Surrogate-model predictions

Crystal & Space group & System & Method & Migration barrier [eV] \\
\hline
hexagonal lanthanum oxide & P-3m1 & V$_{O}$-mediated I$_{O}$ diffusion, -1 charge state & ML-estimated DFT-r2SCAN & 3.19 \\
Al2O3 & C2/m & Si migration by the vacancy mechanism, θ-phase, on O's site, paired with a vacancy of O, charge +2 & surrogate DFT-HSE06 & 2.69 \\
rhombohedral yttrium oxyfluoride & R-3m & W diffusing interstitially, neutral & ML-DFT-r2SCAN & 1.69 \\
TiO2 & I41/amd & Ca migration by the vacancy mechanism, anatase, on Ti's site, paired with a vacancy of Ti, charge -6 & ML-estimated DFT-HSE06 & 2.18 \\
tetragonal zirconia & P4$_{2}$/nmc & V$_{O}$-mediated Cl$_{O}$ diffusion, +3 charge state & ML-estimated DFT-HSE06 & 1.41 \\
bulk 2H-tungsten disulfide & P6$_{3}$/mmc & Mo diffusing interstitially, +3 charge state & estimated DFT-r2SCAN & 1.44 \\
CaF2 & Fm-3m & Re migration by the vacancy mechanism, fluorite-type, on Ca's site, paired with a vacancy of Ca, charge +1 & estimated DFT-r2SCAN & 3.03 \\
4H-silicon carbide & P6$_{3}$mc & P diffusing interstitially, +1 charge state & estimated DFT-HSE06 & 1.61 \\
β-silicon nitride & P6$_{3}$/m & Be diffusing interstitially, neutral & ML-estimated DFT-r2SCAN & 0.59 \\
α-quartz silica & P3$_{2}$21 & Zr diffusing interstitially, +1 charge state & estimated DFT-HSE06 & 0.52 \\
BN & F-43m & Pd migration by the interstitial mechanism, zinc-blende, charge +2 & ML-estimated DFT-HSE06 & 2.15 \\
bixbyite scandium oxide & Ia-3 & N diffusing interstitially, +1 charge state & surrogate DFT-r2SCAN & 1.49 \\
rutile tin dioxide & P4$_{2}$/mnm & Pd diffusing interstitially, +4 charge state & ML-predicted DFT-r2SCAN & 1.38 \\
HfSiO4 & I41/amd & As migration by the interstitial mechanism, zircon-type, charge +5 & estimated DFT-HSE06 & 1.54 \\
wurtzite beryllium oxide & P6$_{3}$mc & P diffusing interstitially, -1 charge state & estimated DFT-r2SCAN & 1.52 \\
zinc blende aluminum arsenide & F-43m & P diffusing interstitially, neutral & estimated DFT-r2SCAN & 0.92 \\
zinc blende gallium arsenide & F-43m & Ta diffusing interstitially, +3 charge state & ML-estimated DFT-r2SCAN & 1.73 \\
wurtzite aluminum nitride & P6$_{3}$mc & Pd diffusing interstitially, +1 charge state & ML-DFT-r2SCAN & 1.08 \\
rutile germanium dioxide & P4$_{2}$/mnm & V$_{O}$-mediated S$_{O}$ diffusion, +2 charge state & surrogate DFT-HSE06 & 2.58 \\
wurtzite zinc oxide & P6$_{3}$mc & V$_{Zn}$-mediated Mn$_{Zn}$ diffusion, -2 charge state & ML-predicted DFT-r2SCAN & 1.05 \\
rhombohedral lanthanum aluminate & R-3c & Sb diffusing interstitially, +3 charge state & estimated DFT-r2SCAN & 1.82 \\
HfO2 & Pca21 & Co migration by the interstitial mechanism, polar orthorhombic, charge +1 & ML-DFT-r2SCAN & 1.98 \\
ordered zinc blende In$_{0.5}$Ga$_{0.5}$As & P-4m2 & Hf diffusing interstitially, +2 charge state & estimated DFT-r2SCAN & 1.16 \\
bixbyite indium oxide & Ia-3 & H diffusing interstitially, -1 charge state & estimated DFT-HSE06 & 1.42 \\
zinc blende boron arsenide & F-43m & H diffusing interstitially, +1 charge state & surrogate DFT-HSE06 & 0.71 \\
zinc blende ZnTe & F-43m & Pd diffusing interstitially, +1 charge state & surrogate DFT-r2SCAN & 0.26 \\
GaP & F-43m & C migration by the vacancy mechanism, zinc-blende, on P's site, paired with a vacancy of P, charge 0 & ML-estimated DFT-HSE06 & 2.71 \\
WC-type tantalum nitride & P-6m2 & V$_{N}$-mediated La$_{N}$ diffusion & ML-estimated DFT-r2SCAN & 4.87 \\